These calculated values have been blurred a little, so none is exact

approximate HSE06 gives Ge occupying one Si site as a nearest neighbour of the Mg-on-Si substitution in 4H-SiC a binding energy evaluated at the conduction band's bottom of 0.22 eV. approximate HSE06 predicts that the N_O-H_i complex in HfO2 (Pca21) has a binding energy (attraction positive) for N_O(+1) + H_i(+1) → N_O–H_i(+2) of 0.28 eV. approximate HSE06 predicts that the O interstitial as a nearest neighbour of N at an interstitial site in Si-I has a binding energy of the complex formed via N_i(+1) + O_i(0) → N_i–O_i(+1) of 1.88 eV.